{"compound": "Sc23WSe24S24", "space_group": "P1", "system": "(-122) surface", "method": "ML-r2SCAN+D4", "surface energy [J/m2]": 0.45}
{"compound": "FrSH", "space_group": "Cmc21", "system": "(130) surface", "method": "ML-r2SCAN", "surface energy [J/m2]": 0.12}
{"compound": "NiTa8", "space_group": "R-3", "system": "(2-1-13) surface plane", "method": "ML-r2SCAN", "surface energy [J/m2]": 2.64}
{"compound": "Ti4Ta2C5", "space_group": "P321", "system": "(10-11) surface", "method": "ML-r2SCAN+rVV10", "surface energy [J/m2]": 2.99}
{"compound": "LaNi5P2", "space_group": "Immm", "system": "(013) surface", "method": "ML-r2SCAN+rVV10", "surface energy [J/m2]": 1.64}
{"compound": "AlReSc2", "space_group": "Fm-3m", "system": "(111) surface plane", "method": "ML-r2SCAN", "surface energy [J/m2]": 1.72}
{"compound": "CoYSi2", "space_group": "P21/m", "system": "(20-1) surface plane", "method": "ML-r2SCAN", "surface energy [J/m2]": 1.64}
{"compound": "Ti2Zr5ThO16", "space_group": "P-42m", "system": "(101) surface plane", "method": "ML-r2SCAN", "surface energy [J/m2]": 1.21}